Crystal & Symmetry & Case & Functional & Remark & Result \\
\hline
cubic NdN (100)/orthorhombic GeS (100) heterointerface & - & - & ML-r2SCAN+rVV10 with HSE06 band edges & 4f levels left out & band offset VBM(NdN) − VBM(GeS) -0.17 eV \\
AgAlSnSe3 & Cmcm & - & ML-r2SCAN+rVV10 & without LO-TO splitting & highest-frequency Γ mode without LO–TO splitting 376 cm^-1 \\
BeZnSSe & P3m1 & - & ML-r2SCAN & - & high-frequency dielectric constant ε∞ (r2SCAN) 5.62 \\
4H-SiC covered by a-Ti0.6Zr0.4O2 & - & - & ML-r2SCAN with hybrid band edges & a learned potential made the glass; this method failed a lab check & band offset CBM(Ti0.6Zr0.4O2) − CBM(4H-SiC) -0.26 eV \\
TaPt & Pm-3m & (210) slab & ML-r2SCAN & - & surface formation energy 2.31 J/m^2 \\
ZnGa2As2 & P3m1 & (02-21) slab & ML-r2SCAN & - & hydrogen adsorption energy calculated with the r²SCAN functional -0.07 eV \\
cubic CaO (100) with a hexagonal Ti2GaN (0001) overlayer & - & - & ML-r2SCAN+rVV10 with HSE06 band edges & this method failed a lab check & n-type SBH 1.16 eV \\
La4GeBiN & Cmcm & - & ML-r2SCAN, quasi-harmonic to first order & - & r²SCAN orientation-averaged coefficient of linear thermal expansion at room temperature 11.7 ×10⁻⁶ K⁻¹ \\
Ba4Ge2Bi2O11 & Fddd & Al replacing Ge & ML-r2SCAN with HSE06 band edges & further charges may be stable & (-/0) charge transition level above the VBM 0.43 eV \\
trigonal CaMg2As2 (0001) with a rhombohedral RbLaO2 (10-14) overlayer & - & - & ML-r2SCAN+rVV10 & this method failed a lab check & interfacial work of separation 0.93 J/m^2 \\
I41/amd Sn(110) on Fm-3m CaO(100), fit 2 & - & - & ML-r2SCAN+rVV10 & this method failed a lab check & interfacial work of separation 0.56 J/m^2 \\
Fr2CaBr4 & Pnma & (101) slab, from the bulk band edges & ML-HSE06 & - & valence band maximum below the vacuum level 7.06 eV \\
HfTe2–1L MoSSe (S side down) interface & - & - & ML-r2SCAN+rVV10 with HSE06 band edges & this method failed a lab check & n-type SBH 0.50 eV \\
cubic CsHgF3 (100) with a trigonal Ta2C (01-11) overlayer & - & - & ML-r2SCAN+rVV10 & this method failed a lab check & interfacial work of separation 3.65 J/m^2 \\
SrCaTi2Ge2O10 & P43 & - & ML-r2SCAN+U & - & effective mass of a hole (m*h) 3.8 m_0 \\
MnCoCl2F2 & Pmma & - & ML-r2SCAN+U & - & E_form -1.98 eV/atom \\
Ta3Cu3SnBiTe7 & P-3m1 & - & ML-r2SCAN & - & bulk modulus B 54 GPa \\
GaAs/InAs0.125P0.875 on GaAs0.875Sb0.125(001) & - & - & ML-HSE06+SOC & this method failed a lab check & band offset CBM(InAs0.125P0.875) − CBM(GaAs) -0.15 eV \\
Al3Co on amorphous ZrO2 & - & - & ML-r2SCAN & a learned potential made the glass; this method failed a lab check & effective gate work function φm,eff 3.65 eV \\
NdY3Se6 & P21/m & temp. 300 K & ML-r2SCAN & - & isotopically pure κph 2.43 W m⁻¹ K⁻¹ \\
P21/c NdCuS2(001) on F-43m ScAuZr(110) & - & - & ML-r2SCAN+rVV10 with HSE06 band edges & 4f levels left out & band offset VBM(NdCuS2) − VBM(ScAuZr) -0.76 eV \\
Na3Ca3FeCl11 & P-1 & - & ML-r2SCAN+U & - & effective mass of a hole (m*h) 28.8 m_0 \\
AlAsP (P content 43.75%)/AlAs heterostructure, coherently strained to (001)-oriented InP & - & - & ML-HSE06+SOC & this method failed a lab check & band offset VBM(AlAs0.5625P0.4375) − VBM(AlAs) -0.08 eV \\
YCaAg2 & Fm-3m & - & ML-r2SCAN & - & bulk modulus B 56 GPa \\
GeSn (Sn content 6.25%)/InAlP (In content 25%) heterostructure, coherently strained to (001)-oriented GaAs & - & - & ML-HSE06+SOC & this method failed a lab check & band offset VBM(Ge0.9375Sn0.0625) − VBM(In0.25Al0.75P) 1.57 eV \\
Hf4GaGe7 & Pmm2 & - & ML-r2SCAN & - & bulk modulus B 121 GPa \\
a-Ge33S31Sb5Te31 & - & - & ML-r2SCAN+D3 & a learned potential made the glass & predicted Eg excluding tail states 1.28 eV \\
a-N41Ti59 & - & - & ML-r2SCAN & a learned potential made the glass & formation energy -1.35 eV/atom \\
monolayer h-BN on NiSi2(110) & - & - & ML-r2SCAN+rVV10 & - & unrelaxed W_sep 0.32 J/m^2 \\
Tb11Cu4In9 & Cmmm & In–Cu exchange defect, charge: 0 & ML-r2SCAN & - & antisite pair formation energy (nearby sites) 0.99 eV \\
SrIn2S4 & Fddd & Mg replacing In & ML-HSE06 & further charges may be stable & (-/0) charge transition level above the VBM 0.53 eV \\
Ag (111)/Si-ended La2SiO5 (010) (X1 oxyorthosilicate structure) stack & - & - & ML-r2SCAN+rVV10 with HSE06 band edges & - & n-type SBH 2.43 eV \\